{"compound": "Cs1 S8 Sm1 W2", "space_group": "Pbcn", "method": "ML-r²SCAN shifted to the HSE06 gap", "Abbe number": 7.7}
{"compound": "Bi6 Ce3 Hf2 K9 S4 Se18", "space_group": "C2/m", "system": "temperature: 300 K", "method": "ML-r²SCAN+rVV10", "κ_lat (c axis) [W/m-K]": 0.72}
{"compound": "Hf3 Pd2 Pt1", "space_group": "P4/mmm", "method": "ML-DFT (r2SCAN)", "ρλ product along the best axis [×10⁻¹⁶ Ω m²]": 7.6}
{"compound": "Au1 Ca2 Ga3", "space_group": "Fmmm", "method": "ML-DFT (r2SCAN)", "max. plasma freq. [eV]": 5.52}
{"compound": "Na4 O4 S1 Te1", "space_group": "P2₁3", "method": "ML-r²SCAN + SOC", "SOC-induced conduction-band spin splitting [meV]": 0.0}
{"compound": "Al16 H12 Mn1 O12 (011) surface", "space_group": "P-1", "system": "from the bulk band edges", "method": "ML-r²SCAN+rVV10", "EA [eV]": 2.60}
{"compound": "monoclinic MoO₂(10-1)/cubic GaN(110)", "method": "ML-r²SCAN+rVV10", "interfacial dipole energy [eV]": 0.37}
{"compound": "SrLa2Al3V5Ru", "space_group": "I4/m", "method": "ML-DFT (r2SCAN)", "spin-wave bandwidth [meV]": 354}
{"compound": "Ac1 K3 La2 S6", "space_group": "C2/m", "method": "ML-r²SCAN+rVV10", "estimated band gap with SOC [eV]": 2.95}
{"compound": "Fm-3m Pd(111) on R-3m CuCrO2(1-102)", "method": "ML-r²SCAN+rVV10", "shortest interatomic distance across the interface [Å]": 2.22}
{"compound": "Ba1 Cd2 Ga1 Ir1", "space_group": "P4/mmm", "method": "ML-DFT (r2SCAN)", "C_abs/V of a small sphere in water (400–700 nm) [μm²/μm³]": 9.8}
{"compound": "Pb(111) on ZrSi(210) (FeB structure)", "method": "ML-r²SCAN+rVV10", "interfacial spacing d [Å]": 2.35}